ML-DFT (r2SCAN) predicts that Pt4Au5 (I4/mmm) has a predicted band-gap energy of 0.00 eV.
ML-TASK gives Na2B2GeS6 (Fdd2) a predicted band-gap energy of 3.57 eV.
ML-r2SCAN+rVV10 with HSE06 band edges predicts that Fe(110) deposited on Ta$_3$N$_5$(011) (pseudobrookite type) has an electron Schottky barrier of 0.18 eV.
ML-hybrid DFT (HSE06) gives orthorhombic cesium manganese fluoride (Cs$_2$MnF$_8$) (Pnma) a predicted band-gap energy of 1.99 eV.
ML-DFT (r2SCAN) predicts that Ca at infinite dilution in hexagonal Ti (P6$_3$/mmc) has a ΔH$_{sol}$ (elemental solute reference) of 2.17 eV.
ML-r2SCAN+rVV10 gives tetragonal strontium calcium tin sulfide (Sr$_4$Ca$_8$Sn$_3$S$_{15}$) (I4/mmm) an electron effective mass m* of 0.259 mₑ.
ML-DFT (r2SCAN) predicts that a (111)-oriented orthorhombic SrSeO$_4$ surface (Pnma) (from the bulk band edges) has an ionisation energy of 7.92 eV.
ML-DFT (r2SCAN) predicts that the Er$_2$Pt/ZnSe(001) interface has an energy per unit interface area of -1.35 J/m².
ML-DFT (r2SCAN) predicts that orthorhombic Cd$_3$TeS$_2$ (Imm2) has a bulk modulus K of 52 GPa.
ML-r2SCAN+D4 predicts that monoclinic Cr$_2$Ge$_3$O$_9$ (C2/c) has a G of 131 GPa.
ML-r2SCAN+rVV10 gives triclinic Sb$_4$As$_2$H$_{12}$C$_{35}$N$_{10}$ (P$\bar{1}$) an electron effective mass m* of 0.89 mₑ.
ML-r2SCAN+rVV10 gives Tl(0001) deposited on YB-terminated YB$_2$(11$\bar{2}$1) (aluminium diboride type) (remark: this method failed a lab check) a work of separation of 1.45 J/m².
ML-DFT (r2SCAN) predicts that an IrNi gate on amorphous HfO$_2$, interfacial oxygen 2 nm⁻² (remark: a learned potential made the glass; this method failed a lab check) has an effective work function of the metal on the dielectric of 4.92 eV.
an ML model of a dielectric-dependent hybrid + SOC predicts that the La$_{0.5}$Bi$_{0.5}$Al$_{0.25}$Sc$_{0.75}$O$_3$/NaSbO$_3$ heterojunction on Ba$_{0.5}$Pb$_{0.5}$TiO$_3$(001) (remark: this method failed a lab check) has a conduction band offset E$_c$(second layer) − E$_c$(first layer) of -2.19 eV.
ML-DFT (r2SCAN) predicts that orthorhombic ordered Rb$_{0.5}$K$_{0.5}$ScSe$_2$ (Cmcm) (at a temperature of 300 K) has an isotope-pure lattice thermal conductivity (LTC) of 1.65 W/m·K.
ML-DFT (r2SCAN) predicts that monoclinic BaY$_3$FeSi$_2$Ir (C2/m) has a G of 30.0 GPa.
ML-DFT (r2SCAN) predicts that amorphous As9Te56Se35 (remark: a learned potential made the glass) has an ε(0) of 26.1.
ML-HSE06 + SOC gives the CdS$_{0.875}$Te$_{0.125}$/InAs$_{0.4375}$P$_{0.5625}$ heterojunction on InP(001) (remark: this method failed a lab check) a conduction band offset E$_c$(second layer) − E$_c$(first layer) of -0.01 eV.
ML-DFT (r2SCAN) gives a (001)-oriented tetragonal ZrGeCl surface (I4$_1$/amd) a specific surface energy of 0.08 J/m².
an ML model of the study of adsorption in HSE06 (starting from r2SCAN+rVV10's structures) predicts that the (100) surface of Ag4TeS5 (P-1) has an O adsorption energy (HSE06) of 1.85 eV.
ML-r2SCAN+rVV10 predicts that Rb6CaBr8 (Fm-3m) has a hole mass of 7.9 mₑ.
ML-r2SCAN with HSE06 band edges predicts that the MgRh/ZnO(10$\bar{1}$0) interface (remark: this method failed a lab check) has an electron Schottky barrier of -0.05 eV.
ML-r2SCAN+rVV10 predicts that two-layer TiVSe$_4$ (remark: this method failed a lab check) has a work of separation of 0.349 J/m².
ML-hybrid DFT (HSE06) predicts that monoclinic SnAuAgBaSe$_4$ (C2) has a clamped-ion dielectric permittivity ε(∞) of 6.92.